Surrogate-model predictions

{"compound": "3C-SiC", "system": "diffusion of the O_{C}-V_{C} complex, neutral", "method": "ML-predicted r2SCAN", "migration barrier [eV]": 3.95}
{"compound": "rutile SnO₂", "system": "diffusion of the S_{O}-V_{O} complex, neutral", "method": "surrogate r2SCAN", "migration barrier [eV]": 3.08}